Surrogate-model predictions

Q: What does ML-estimated DFT-HSE06 give for migration of the Si_O–V_O pair in monoclinic ZrO₂ in P2₁/c, monoclinic (neutral)?
A: The migration barrier is 2.62 eV.

Q: What does ML-estimated DFT-HSE06 give for diffusion of interstitial La in diamond-cubic C in Fd-3m, cubic (+1 charge state)?
A: The migration barrier is 3.68 eV.